Estimated by a model fitted to DFT

crystal & space group & case & method & result \\
\hline
BAs & F-43m & -4 state of Ba_B bound to a nearest-neighbour B vacancy, zinc-blende & surrogate r2SCAN & migration barrier 3.83 eV \\
silicon & - & N atom at an interstitial site in charge state 0 & surrogate r2SCAN & hopping barrier for long-range diffusion 0.99 eV \\
Si2N2O & Cmc21 & diffusing Mn interstitials in the +3 charge state, orthorhombic & estimated r2SCAN & migration barrier 0.65 eV \\
rutile TiO2 & - & W_int^+2 & estimated r2SCAN & energy barrier for diffusion (excluding formation) 1.86 eV \\
zinc-blende AlAs & - & S interstitial, q = -2 & estimated r2SCAN & long-range migration barrier 1.32 eV \\
SiC & F-43m & Ca in interstitial configuration [+2], 3C & estimated r2SCAN & kinetic barrier to long-range diffusion 2.25 eV \\
BeO & P63mc & Zr(i), q = +2, wurtzite & ML-HSE06 & hopping barrier for long-range diffusion 2.02 eV \\
rhombohedral LaAlO3 & - & Pd atom at an interstitial site, q = 0 & ML-r2SCAN & migration barrier 0.9 eV \\
θ-Al2O3 & - & Nb_Al + V_Al complex with charge -1 & ML-estimated r2SCAN & migration barrier 3.01 eV \\
Ir & Fm-3m & vacancy-assisted Ge on Ir sites (with V_Ir), fcc & ML-predicted r2SCAN & energy barrier for diffusion (excluding formation) 2.18 eV \\
diamond & - & interstitially diffusing Zr, q = +4 & ML-HSE06 & migration barrier 2.83 eV \\
GeO2 & P42/mnm & +4 state of the C interstitial, rutile & estimated HSE06 & kinetic barrier to long-range diffusion 1.32 eV \\
ZrSiO4 & - & Sn interstitial with charge 0, zircon-type & ML-r2SCAN & migration barrier 0.49 eV \\
rock-salt ZrN & - & Ag_N–V_N complex & surrogate r2SCAN & migration barrier 4.29 eV \\
zinc-blende ZnSe & - & interstitial Hf atoms, q = +1 & ML-r2SCAN & rate-limiting migration barrier 1.39 eV \\
Ga2O3 & - & mobile interstitial Al [+1], β-phase & ML-estimated r2SCAN & energy barrier for diffusion (excluding formation) 1.26 eV \\